Si–Mg–O–N glass (34 at.% Si, 5.5 at.% Mg, 34.5 at.% O and 26 at.% N) was studied in ML-r2SCAN+rVV10 (remark: a learned potential made the glass), where its dens. equals 2.7 g cm⁻³.
A (110) slab of ScMoSbO₆ [Cmmm] (from the bulk band edges) was studied in ML-r2SCAN meta-GGA, where its valence band maximum below the vacuum level equals 6.0 eV.
Within ML-r2SCAN meta-GGA, AlV14N15 [R3m] is found to have a ħω_p of 2.2 eV.
ThZr₂GeO₈ [C2] was studied in ML-r2SCAN+rVV10, where its bulk modulus K equals 186 GPa.
Within ML-r2SCAN+rVV10, amorphous Ta41Pb35La24 oxide (remark: a learned potential made the glass) is found to have an energy of formation from the elements of -2.8 eV/atom.
The La–Pd antisite pair in La₁₈Al₂In₅Si₉Pd₁₂ [P-6m2] (charge: 0) was studied in ML-r2SCAN meta-GGA, where its swap energy ΔE_swap for two nearby atoms equals 2.2 eV.
Within ML-HSE06 hybrid DFT, OsFe₄Ge [F-43m] is found to have a predicted band gap E_g of 0.0 eV.
InGePTe glass (atomic ratio In:Ge:P:Te = 12:36:13:39) was studied in ML-r2SCAN+rVV10 (remark: a learned potential made the glass), where its modulus of elasticity in tension equals 35 GPa.